Estimated by a model fitted to DFT

Calculations on hafnium-site phosphorus adjacent to hafnium-site scandium in monoclinic HfO2 with surrogate HSE06 hybrid DFT yield a binding energy Eb for (P_{Hf}-Sc_{Hf})^{2+} from P_{Hf}^{+} + Sc_{Hf}^{+} (positive = bound) of 0.52 eV.